These calculated values have been blurred a little, so none is exact.

The value we adopt for the approximate HSE06 dopant energy at the interface relative to that in bulk InP of Be in place of Ga or In at the interface of In0.5Ga0.5As on InP(001) (1.43×10¹⁴ per cm²) is -0.34 eV.
We consider Se in place of Ge or Si at the interface of Si0.5Ge0.5 on Si(110) (1.19×10¹⁴ per cm²) (remark: the alloy is an ordered stand-in), for which the approximate HSE06 impurity energy at the interface relative to the Si interior is about -0.09 eV.
Going by approximate r²SCAN, the dopant energy at the interface relative to that in bulk Si0.75Ge0.25 for Cu as an interstitial at the interface of Si0.75Ge0.25 on Si(110) (1.19×10¹⁴ per cm²) (remark: the alloy is an ordered stand-in) should be -0.02 eV.
The table lists the approximate r²SCAN dopant energy at the interface relative to that in bulk AlAs for Zn incorporated on Al or Ga sites at the AlAs/GaAs(001) heterojunction interface (1.56×10¹⁴ per cm²) as -0.15 eV.
[approximate r²SCAN] The dopant energy at the interface relative to that in bulk In0.5Al0.5P for Sb_P at the In0.5Al0.5P/In0.5Ga0.5P(001) interface (1.55×10¹⁴ per cm²) is -0.2 eV.
Estimated dopant energy at the interface relative to that in bulk InP for Fe incorporated on Al or In sites at the In0.5Al0.5As/InP(001) heterojunction interface (1.43×10¹⁴ per cm²) (approximate HSE06): 0.0 eV.
In approximate HSE06, the dopant energy at the interface relative to that in bulk InP associated with B in place of Ga or In at the interface of In0.5Ga0.5As on InP(001) (1.43×10¹⁴ per cm²) is about -0.14 eV.
Q: What is the approximate r²SCAN impurity energy at the interface relative to the Ge interior for Li as an interstitial at the interface of GaAs on Ge(001) (0.78×10¹⁴ per cm²)? A: about -0.1 eV.
The entry for Tl in place of Ge or Si at the interface of Si0.75Ge0.25 on Si(001) (1.69×10¹⁴ per cm²) (remark: the alloy is an ordered stand-in) records the approximate r²SCAN dopant energy at the interface relative to that in bulk Si0.75Ge0.25 as 0.03 eV.
The dopant energy at the interface relative to that in bulk GaAs for Zn in place of Al or Ga at the interface of Al0.5Ga0.5As on GaAs(001) (1.56×10¹⁴ per cm²), according to approximate r²SCAN, is 0.05 eV.
Note that the approximate HSE06 dopant energy at the interface relative to that in bulk Si0.5Ge0.5 for In in place of Ge or Si at the interface of Si0.5Ge0.5 on Si(110) (1.19×10¹⁴ per cm²) (remark: the alloy is an ordered stand-in) is -0.01 eV.
This section concerns Sc incorporated on Al or Ga sites at the Al0.25Ga0.75As/GaAs(001) heterojunction interface (0.78×10¹⁴ per cm²), whose dopant energy at the interface relative to that in bulk Al0.25Ga0.75As in approximate r²SCAN is -0.02 eV.
For B incorporated on Ge or Si sites at the boundary between the Si0.5Ge0.5 layer and the underlying Si(110) (0.6×10¹⁴ per cm²) (remark: the alloy is an ordered stand-in), the impurity energy at the interface relative to the Si interior expected from approximate r²SCAN is about -0.2 eV.
Our approximate r²SCAN estimate of the dopant energy at the interface relative to that in bulk Si0.5Ge0.5 for Bi in place of Ge or Si at the interface of Si0.5Ge0.5 on Si(001) (0.84×10¹⁴ per cm²) (remark: the alloy is an ordered stand-in) is about -0.02 eV.
Modelling the Ge/Si(110) heterostructure with an interfacial Ge or Si atom replaced by Bi (1.59×10¹⁴ per cm²) with approximate HSE06, one finds that the impurity energy at the interface relative to the Si interior is about 0.0 eV.
In the approximate r²SCAN description of N_P at the In0.5Al0.5P/In0.5Ga0.5P(001) interface (1.55×10¹⁴ per cm²), the dopant energy at the interface relative to that in bulk In0.5Al0.5P is about 0.0 eV.
Checked the approximate r²SCAN dopant energy at the interface relative to that in bulk Si0.5Ge0.5 for S_Ge or S_Si at the Si0.5Ge0.5/Ge(001) heterointerface (1.55×10¹⁴ per cm²) (remark: the alloy is an ordered stand-in) and got about 0.1 eV.
